All values below are estimates from a machine-learned model of what the named method would give, not calculations or measurements. Some random noise has been added.

The surrogate r2SCAN+rVV10 value of the impurity-modified work of separation for the Cu(001)/pseudobrookite-type Ta3N5(110) junction incorporating 6.2 Cl atoms per square nanometre (remark: this method failed its lab check) is about 0.4 J/m2.
The surrogate r2SCAN+rVV10 value of the relaxed separation work for In(101) bonded to Mo-ended CuAl2-type Mo2B(001) with Cr at a coverage of 1/2 ML in between (remark: this method has passed no lab check, and failed one on pairs that react) is 2.9 J/m².
The surrogate r2SCAN relaxed work of separation (impurity left on the energetically preferred surface) for a film of Cu(111) on ZrN(110) (rock salt structure) with Cl at 0.18 monolayer coverage at the interface (remark: not checked against measurements) is 0.0 J/m².
In the surrogate r2SCAN description of Cu(001) on fluorite-type CaF2(111) with Mg at 0.83 monolayer coverage trapped beneath the film (remark: not checked against measurements), the impurity-modified work of separation is 0.4 J/m2.
In the case of the Ag(111)/Ti-ended Ti5Si3(0001) (Mn5Si3 structure) interface after the addition of an amount of O equivalent to 3/4 ML (remark: this method has passed no lab check, and failed one on pairs that react), the relaxed separation work (lower of the values for leaving the impurity on the film or on the substrate) from surrogate r2SCAN+rVV10 is about 0.8 J/m2.
